Estimates, from a fitted model

For each compound: ML-estimated elastic constant c11 [gigapascals]; ML-estimated melting temperature T_m [kelvins]
PrNiIn5: 120, 1166
Os4Bi12Pr: 130, 1105
Rh2AlMn: 250, 1933
TbKI4: 26, 880
Al0.8Co5.372Pd0.948W0.88 (Pm-3m): 290, 1548
CdLiF3: 130, 1099
VGe2 (P6_222, No. 180): 260, 1479
Ca0.2Sc0.8: 65, 1353
Be2Ag8Ge3O12: 130, 1204
EuTi0.89Nb0.11O3: 310, 2097
Tl0.93C0.2B1.8: 210, 1300
Fe0.2Mn0.8: 160, 1395
GaIr3: 390, 1788
Mo3Sb5.87Te1.13: 180, 1467
Ni50Mg33Sn17: 190, 1357
Co0.9Cr0.1: 260, 1569
Rh2Ga2Y: 170, 1605
Mn0.98Mg0.01Ca0.01C0.9Si0.1O3: 220, 1309
Co3DyCs6Br15: 25, 870
PdGe2: 170, 900
Ga20.3Mo0.5V1.5: 100, 675
Fe0.58Ni0.42: 190, 1462
MgS2: 120, 1290
Mo3Sb2.91Te4.09: 130, 1418
TmI0.6Br2.4: 38, 1146